Machine-learning estimates, not calculations

Compound & Case & Functional & E_bind for neutral pair from neutral constituents (energy released on pairing) [eV] \\
\hline
hexagonal GaN & Ga-site Ca paired with Ga-site Hf & ML-HSE06 & 3.28 \\